Learned estimates of DFT results.

* Cd3ZnTe4 (space group P-43m), Li on Zn's site: ML-r²SCAN+rVV10 with HSE06 band edges (remark: further charges may be stable) (0/−) thermodynamic transition level above the valence band edge 0.1 eV
* B16Mg8N31SbSn8 (space group Cm), (221) surface plane: ML-r2SCAN specific surface energy 1.4 J/m2
* glassy Ba33Si7Sb52S8 (at.%): ML-r²SCAN+rVV10 (remark: a learned potential made the glass) ΔE_f -0.7 eV/atom
* CsO3P (space group Pca21), neutral P vacancy, P-rich: ML-r²SCAN+rVV10 ΔE_f 10.7 eV
* C12GeSi11 (space group P-4m2), (112) surface plane: ML-r2SCAN specific surface energy 3.3 J/m2
* Ca2Mg2N4Si (space group Pnma): ML-HSE06 estimated E_g 3.3 eV
* C7Co3Sc6W4 (space group R3c), neutral W vacancy, W-rich: ML-r2SCAN ΔE_f 3.2 eV
* Al3InN4 (space group Cm), Al_In + In_Al antisite pair, charge: 0: ML-r2SCAN energy required to interchange two atoms on nearby lattice sites -0.7 eV